Estimated by a model fitted to DFT

Q: What does ML-estimated HSE06 give for Sb_int [+3] in TiO2 (rutile)?
A: The hopping barrier for long-range diffusion is 1.5 eV.

Q: What does ML-r2SCAN meta-GGA give for interstitial vanadium diffusion in rutile GeO2 [P42/mnm] (charge state +4)?
A: The migration barrier is 0.95 eV.

Task: estimate the surrogate r2SCAN result for the Re_Al-V_Al pair carrying total charge -4 in zinc-blende AlAs.
Answer: long-range migration barrier 2.09 eV

Task: estimate the ML-estimated r2SCAN result for the 0 state of Sn on Cd moving with a neighbouring V_Cd in CdTe [F-43m] (zinc-blende).
Answer: migration barrier 1.77 eV

Task: estimate the estimated HSE06 result for migration of interstitial nickel in SiC [P63mc] (4H, charge +2).
Answer: rate-limiting migration barrier 2.43 eV

Q: What does surrogate r2SCAN give for Na_Al bound to a nearest-neighbour Al vacancy, q = -5 in wurtzite AlN?
A: The rate-limiting migration barrier is 2.53 eV.

Task: estimate the ML-r2SCAN result for Pt migration by the interstitial mechanism in C [Fd-3m] (diamond-cubic, charge +1).
Answer: diffusion barrier 3.42 eV

Q: What does ML-estimated HSE06 give for Cd interstitial with charge +2 in Si3N4 (β-phase)?
A: The migration barrier is 0.06 eV.

Task: estimate the ML-estimated HSE06 result for the -1 state of Br interstitial in Y3Al5O12 [Ia-3d] (garnet).
Answer: energy barrier for diffusion (excluding formation) 1.05 eV

Task: estimate the ML-r2SCAN result for interstitially diffusing La carrying total charge +3 in LiTaO3 [R3c] (rhombohedral).
Answer: migration enthalpy 2.97 eV

Task: estimate the estimated HSE06 result for the 0 state of Pd atom at an interstitial site in zinc-blende ZnS.
Answer: long-range migration barrier 0.56 eV

Task: estimate the ML-HSE06 result for Ni interstitial [+1] in silicon.
Answer: migration enthalpy 0.26 eV

Task: estimate the ML-predicted HSE06 result for the Te interstitial [0] in zinc-blende ZnSe.
Answer: diffusion barrier 0.85 eV

Q: What does ML-predicted HSE06 give for vacancy-mediated Si_As (V_As partner) [-2] in InGaAs2 [P-4m2] (ordered zinc-blende)?
A: The migration barrier is 2.54 eV.

Q: What does ML-predicted r2SCAN give for Br on the N site paired with a N vacancy with charge +1 in GaN [P63mc] (wurtzite)?
A: The migration barrier is 4.39 eV.

Task: estimate the ML-estimated r2SCAN result for Be on Rh moving with a neighbouring V_Rh in Rh (fcc).
Answer: migration barrier 1.26 eV

Q: What does surrogate HSE06 give for the Cd_Hf-V_Hf pair in the -6 charge state in monoclinic HfO2?
A: The activation energy for migration is 2.46 eV.

Q: What does ML-estimated r2SCAN give for Ta_int in the +2 charge state in LaAlO3 (rhombohedral)?
A: The migration barrier is 1.76 eV.

Q: What does ML-predicted r2SCAN give for H(Cu) diffusing via V(Cu) in Cu [Fm-3m] (fcc)?
A: The long-range migration barrier is 0.65 eV.

Q: What does ML-estimated r2SCAN give for B interstitial in charge state +1 in Hf0.5Zr0.5O2 in hafnia's polar orthorhombic form, with Hf and Zr in alternate (001) planes?
A: The migration barrier is 1.29 eV.

Q: What does estimated HSE06 give for mobile interstitial As carrying total charge +3 in ZrO2 [P21/c] (monoclinic)?
A: The migration barrier is 3.01 eV.

Q: What does surrogate r2SCAN give for Fe_In–V_In pair [-4] in In2O3 (bixbyite)?
A: The migration energy is 1.85 eV.

Q: What does surrogate r2SCAN give for Bi in interstitial configuration in the +1 charge state in SiO2 [P3221] (α-quartz)?
A: The migration barrier is 0.56 eV.

Q: What does ML-estimated r2SCAN give for migration of interstitial Pt in Y2O3 [Ia-3] (bixbyite, charge +1)?
A: The migration barrier is 1.12 eV.

Task: estimate the ML-predicted r2SCAN result for Ag migration by the interstitial mechanism in Ge [Fd-3m] (diamond-cubic, charge +2).
Answer: migration barrier 0.41 eV

Task: estimate the ML-r2SCAN result for Hf migration by the interstitial mechanism in ZrSiO4 [I41/amd] (zircon-type, charge +2).
Answer: diffusion barrier 0.47 eV

Task: estimate the estimated r2SCAN result for mobile interstitial W with charge +2 in tetragonal SrTiO3.
Answer: hopping barrier for long-range diffusion 1.86 eV

Q: What does estimated r2SCAN give for the I interstitial carrying total charge +1 in ZnTe [F-43m] (zinc-blende)?
A: The diffusion barrier is 0.78 eV.

Task: estimate the ML-predicted HSE06 result for the +3 state of interstitial La in Sc2O3 [Ia-3] (bixbyite).
Answer: migration enthalpy 2.36 eV

Q: What does ML-r2SCAN give for La interstitial in the +3 charge state in BeO [P63mc] (wurtzite)?
A: The hopping barrier for long-range diffusion is 2.61 eV.

Q: What does ML-predicted r2SCAN give for diffusing Cl interstitials in charge state +1 in MoS2 [P63/mmc] (bulk 2H)?
A: The migration barrier is 0.73 eV.

Task: estimate the ML-estimated r2SCAN result for diffusing Nb interstitials, q = +3 in CaF2 (fluorite-type).
Answer: diffusion barrier 2.61 eV